Output of a DFT surrogate for materials that may not exist.

compound, symmetry, theory, remark, highest Γ-point phonon frequency [cm⁻¹]
rhombohedral MgCN2, R-3m, ML-r²SCANh, without LO-TO splitting, 2213
orthorhombic rubidium potassium telluride RbK3Te4, Pmm2, ML-r2SCAN, without LO-TO splitting, 169
orthorhombic InNaKBO4, Pbcm, ML-r2SCAN, without LO-TO splitting, 1258
orthorhombic lanthanum niobium oxide LaNbO4, Pna2_1, ML-HSEsol, without LO-TO splitting, 872
cubic chromium titanium selenide Cr4TiSe8, F-43m, ML-r2SCAN, without LO-TO splitting, 311
orthorhombic Mg2VO5B, Pbam, ML-r²SCAN+U, without LO-TO splitting, 1313
orthorhombic Ca-Cr-Mg compound Ca3Cr2Mg7, Cmc2_1, ML-r²SCAN+U, without LO-TO splitting, 296
tetragonal InK5GeBr3O3, I-4m2, ML-r2SCAN, without LO-TO splitting, 706
cubic magnesium aluminum carbide Mg3AlC, Pm-3m, ML-r2SCAN, without LO-TO splitting, 511
trigonal GaYTeO6, P-31c, ML-r2SCAN, without LO-TO splitting, 744
monoclinic Fe4YSi2As3O18, C2/m, ML-r²SCAN+U, without LO-TO splitting, 985
monoclinic barium silver lead fluoride BaAg2PbF8, P2/m, ML-r2SCAN, without LO-TO splitting, 436
triclinic CsSbBrF3, P-1, ML-r2SCAN, without LO-TO splitting, 535
monoclinic Si2TeS3, P2_1, ML-r2SCAN, without LO-TO splitting, 585
Mg14NiFeO16, P4/mmm, ML-r²SCAN+U+rVV10, without LO-TO splitting, 628
Sr2BiCu3O6, P4/mmm, ML-r2SCAN, without LO-TO splitting, 610